Machine-learning estimates for real and hypothetical materials (not first-principles results):

[ML-r²SCAN+rVV10] Ba4AuAg2 [R-3m]: imaginary part of the interband dielectric function at 0.75 eV = 34.5
[ML-r²SCAN+rVV10] As8Sb3Se4S [R-3m, #166]: imaginary part of the interband dielectric function at 0.75 eV = 14.6
[ML-r2SCAN meta-GGA] Ni2CoAl [I4/mmm]: imaginary part of the interband dielectric function at 0.75 eV = 33.2
[ML-r2SCAN meta-GGA] Hf8In8Co3Ni9Au4 [Cm, #8]: imaginary part of the interband dielectric function at 0.75 eV = 36.3
[ML-r2SCAN meta-GGA] Er3Ni3Sn9Au2 [P2, #3]: imaginary part of the interband dielectric function at 0.75 eV = 56
[ML-r2SCAN meta-GGA] Y3Ag2Au [Cmmm]: imaginary part of the interband dielectric function at 0.75 eV = 42.5
[ML-r2SCAN meta-GGA] SrHf13 [Fm-3c]: imaginary part of the interband dielectric function at 0.75 eV = 57
[ML-r2SCAN meta-GGA] La3PrMn48 [P2/c, #13]: imaginary part of the interband dielectric function at 0.75 eV = 46.9
[ML-r2SCAN meta-GGA] CaAu6SbAs3 [P-6m2, #187]: imaginary part of the interband dielectric function at 0.75 eV = 38.8
[ML-r2SCAN meta-GGA] Cu4AgAu3 [I4/mmm, #139]: imaginary part of the interband dielectric function at 0.75 eV = 12.9
[ML-r2SCAN meta-GGA] Sc3SnSe2 [Immm, #71]: imaginary part of the interband dielectric function at 0.75 eV = 8.2
[ML-r2SCAN meta-GGA] ordered CaIn0.25Ga0.75 [C2, #5]: imaginary part of the interband dielectric function at 0.75 eV = 20.7
[ML-r2SCAN meta-GGA] SrRh4Sn [F-43m, #216]: imaginary part of the interband dielectric function at 0.75 eV = 66
[ML-r2SCAN meta-GGA] Y3Mg9Ag2 [Immm, #71]: imaginary part of the interband dielectric function at 0.75 eV = 58
[ML-r2SCAN meta-GGA] BaRhZnGa [I4/mmm, #139]: imaginary part of the interband dielectric function at 0.75 eV = 27.4
[ML-r2SCAN meta-GGA] ZrNb4Fe5 [P-6m2, #187]: imaginary part of the interband dielectric function at 0.75 eV = 61
[ML-r2SCAN meta-GGA] Ti6Mn5SnGePd4 [P4mm, #99]: imaginary part of the interband dielectric function at 0.75 eV = 43.5
[ML-r2SCAN meta-GGA] LaHf5N6 [C2/m, #12]: imaginary part of the interband dielectric function at 0.75 eV = 25.9
[ML-r2SCAN meta-GGA] Nb5Al2Sb [I4/mcm, #140]: imaginary part of the interband dielectric function at 0.75 eV = 53
[ML-r2SCAN meta-GGA] Cu2Ni4Sn3 [P4/n, #85]: imaginary part of the interband dielectric function at 0.75 eV = 37.4
[ML-r2SCAN meta-GGA] CaPtAg11 [C2/m]: imaginary part of the interband dielectric function at 0.75 eV = 52
[ML-r2SCAN meta-GGA] BaIrGaAl4 [P4/mmm, #123]: imaginary part of the interband dielectric function at 0.75 eV = 20.3
[ML-r2SCAN meta-GGA] ScPdAu2 [P4/mmm, #123]: imaginary part of the interband dielectric function at 0.75 eV = 18.4
[ML-r2SCAN meta-GGA] Y12Ti10Sn5Bi3 [P4/mmm, #123]: imaginary part of the interband dielectric function at 0.75 eV = 28.3